# A fitted model's guesses for known or invented materials (not simulated directly)

When BaCoF₄ [Cmmm] is calculated with ML-r²SCAN+U, the inverse volume compressibility is 68 GPa. We ran ML-DFT (r2SCAN) on Pt₄Ga₃Ge [R3] and found that its inverse volume compressibility is 175 GPa. When BaZn5 [Cmcm] is calculated with ML-DFT (r2SCAN), the inverse volume compressibility is 57 GPa. We ran ML-DFT (r2SCAN) on RuAlB [C2/m] and found that its inverse volume compressibility is 235 GPa. When La2AsO [R-3m] is calculated with ML-DFT (r2SCAN), the inverse volume compressibility is 88 GPa. We ran ML-DFT (r2SCAN) on Ti₂Co₁₅Re₃Ir₅ [Ama2] and found that its inverse volume compressibility is 240 GPa. We ran ML-DFT (r2SCAN) on TaCo₂Ir [P4/mmm] and found that its inverse volume compressibility is 253 GPa. When TiMn₂Hg₂PdF₁₂ [P-1] is calculated with ML-r²SCAN+U+rVV10, the inverse volume compressibility is 34 GPa. When CsHf2Br9 [P2/c] is calculated with ML-r²SCAN+rVV10, the inverse volume compressibility is 14 GPa. When Bi₆Zr₅O [C2/m] is calculated with ML-r²SCAN+rVV10, the inverse volume compressibility is 71 GPa. We ran ML-DFT (r2SCAN) on Ni₄CuAl₃ [P4/mmm] and found that its inverse volume compressibility is 181 GPa. We ran ML-DFT (r2SCAN) on AgPd(ClO₃)₃ [P-1] and found that its inverse volume compressibility is 18 GPa. We ran ML-DFT (r2SCAN) on CrPd₅ [Cmmm] and found that its inverse volume compressibility is 174 GPa. We ran ML-DFT (r2SCAN) on HfTi₃ZnGe₃ [Fm-3m] and found that its inverse volume compressibility is 130 GPa. We ran ML-DFT (r2SCAN) on I2Ta3Si [Pmm2] and found that its inverse volume compressibility is 36 GPa. We ran ML-DFT (r2SCAN) on WPd₆Si [P4/mmm] and found that its inverse volume compressibility is 209 GPa. When CoNiCuSn [F-43m] is calculated with ML-DFT (r2SCAN), the inverse volume compressibility is 157 GPa. We ran ML-DFT (r2SCAN) on Ba₂Po₃O₈ [C2/m] and found that its inverse volume compressibility is 58 GPa. When Sr15PdSn8O32 [Pm] is calculated with ML-DFT (r2SCAN), the inverse volume compressibility is 122 GPa. We ran ML-r²SCAN+U+rVV10 on Cs₃Co₂Br₉ [P6₃/mmc] and found that its inverse volume compressibility is 16 GPa. We ran ML-DFT (r2SCAN) on LaInGa [P-62m] and found that its inverse volume compressibility is 60 GPa. We ran ML-DFT (r2SCAN) on B4O3N2 [Fdd2] and found that its inverse volume compressibility is 46 GPa. When PrVCoO₆ [C2] is calculated with ML-r²SCAN+U, the inverse volume compressibility is 137 GPa. When Ba₂MgRh₄Al₃ [P-4m2] is calculated with ML-DFT (r2SCAN), the inverse volume compressibility is 78 GPa.